Estimates, from a fitted model

For each compound: ML-estimated refractive index; ML-estimated heat conductivity [W/m·K]; ML-estimated band gap [eV]; ML-estimated Debye temperature [K]
Co2 H2 O5 Si1 is 1.73, 3.6, 3.8, 486
Cd1 F8 Ga2 is 1.46, 3.1, 7.3, 345
Na2 S4 Se1 is 2.11, 1.1, 2.3, 220
Na2NiRh0.98Mn0.02F7 is 1.52, 1.8, 3.1, 364
O7 P2 Tl4 is 1.98, 1.4, 3.7, 175
K6Cd0.2Hg0.8Te4 is 2.16, 0.68, 2.0, 144
BaNd0.95Pr0.05FeCuO5.08 is 2.38, 3.8, 1.6, 392
C1 F3 is 1.28, 2.7, 8.6, 206
Bi2 Mg3 O6 is 2.14, 2.8, 3.2, 361
Ga2Fe3Re3Si3O18 is 2.07, 3.3, 1.8, 454
Ag0.4Rb0.6F is 1.53, 1.1, 4.0, 211
H2 Na2 O5 Se1 [P2_1, no. 4] is 1.50, 1.4, 5.1, 336
AsH4NO3 is 1.59, 1.3, 5.2, 319
Co1 H4 is 2.25, 19, 3.0, 563
Cu3 La4 O12 W1 is 2.21, 2.1, 2.0, 379
TeH6 [Pnma] is 1.81, 2.4, 4.8, 164